# Values estimated by a neural network (not first-principles results)

With ML-HSE, we obtain for a-Se-Si-Ge (19 at.% Si and 9 at.% Ge, balance Se) (remark: a learned potential made the glass) a predicted gap without tail states of 2.61 eV.
With ML-r²SCAN, we obtain for the (130) surface plane of Ti3GeO (Cmcm, no. 63) a work function of 3.87 eV.
With an ML model of a learned potential, we obtain for a-Si27.9Sc11.4O36.4N24.3 a density of 2.98 g/cm³.
Calculations on Cs2GeP2 (Ibam) with ML-HSE yield an electronic permittivity of 5.12.